Output of a DFT surrogate for materials that may not exist

Formula; Space group; System; Method; Remark; Result
AuPtSm; P-62m; -; ML-r²SCAN; -; incompressibility 121 GPa
Bi3LaSr3; P213; neutral point defect V(La), La-rich; ML-r²SCAN+rVV10; -; E_f 4.13 eV
I4/mcm CuAl2(101) on R-3m YOF(0001); -; -; ML-r²SCAN+rVV10; this method failed a lab check; ideal work of separation (W_sep) 0.41 J m⁻²
Ga7Sn4Y3(123); Immm; -; an ML model of the study of adsorption in HSE06 (starting from r²SCAN's structures); -; chlorine adsorption energy calculated with the HSE06 hybrid functional -1.58 eV
V11Si8; Pnma; Si migration by the interstitial mechanism, path: the easiest; ML-r²SCAN on a learned potential's paths; -; activation energy for migration 0.98 eV
SrKCsSi2O6; C2/m; -; ML-r²SCANh; -; static dielectric constant κ 8.0
Re2Cu3O10; R-3m; -; ML-r²SCAN+U; -; effective mass (holes) 10.5 m0
tungsten mononitride (0001) on top of YPt3(111); -; -; ML-r²SCAN+rVV10; this method failed a lab check; ideal work of separation (W_sep) 5.24 J m⁻²
a-Si0.68Ti0.14Sc0.09Mg0.09O1.865; -; -; an ML model of a learned potential; -; ρ 2.48 g/cm³
PdMgSb(110); F-43m; -; ML-PBEsol; -; surface formation energy 1.00 J m⁻²
Zn9Pt2La; I41/amd; -; ML-r²SCAN; -; formation energy -0.49 eV atom⁻¹
P-doped Cu at 900 K; -; -; ML-r²SCAN; -; ΔG_seg at grain boundaries -0.83 eV
bilayer CdLaGaS4; -; -; ML-r²SCAN+rVV10; this method failed a lab check; work of adhesion (Wad) 0.368 J m⁻²
CdCa3ON2(100); P4/mmm; -; ML-r²SCAN; -; ionization potential 2.88 eV
a-PO0.91N0.39/gallium phosphide gate stack; -; -; ML-r²SCAN with hybrid band edges; "a learned potential made the glass; this method failed a lab check"; ΔEc (P1O0.91N0.39 relative to GaP) 3.41 eV
Co2Hf; P6422; -; ML-r²SCAN; -; predicted VBM–CBM gap 0.00 eV
calcium(111) on cobalt monosilicide (001); -; -; ML-r²SCAN+rVV10; this method failed a lab check; separation work 2.45 J m⁻²
ML zirconium disulfide contacted by indium(001); -; -; ML-r²SCAN+rVV10; -; ideal work of separation (unrelaxed) 0.53 J m⁻²
Al10Ge2O19(010); Cmc21; from the bulk band edges; ML-r²SCAN; -; ionization potential 8.17 eV
BiYO3; Pnma; point defect Sc(Y), in the growth that favours it most; ML-r²SCAN with HSE06 band edges; further charges may be stable; energy of defect formation with the Fermi level at the gap centre 0.43 eV
VSb3O7; P-1; O migration by the vacancy mechanism, charge: -2, path: the easiest; ML-HSE06 on a learned potential's paths; -; activation energy for migration 0.62 eV
Bi4SrBaS8; Cmcm; point defect Sn(Bi); ML-r²SCAN+rVV10 with HSE06 band edges; further charges may be stable; charge-state transition level (0/1−) referenced to the VBM 0.73 eV
terbium(10-11) on top of InGaSb2(100) [zincblende (110)]; -; -; ML-r²SCAN+rVV10 with HSE06 band edges; "this method failed a lab check; 4f levels left out"; φBn -0.07 eV
tin(100) on top of barium zirconate (100); -; -; ML-r²SCAN+rVV10 with HSE06 band edges; this method failed a lab check; φBn 1.35 eV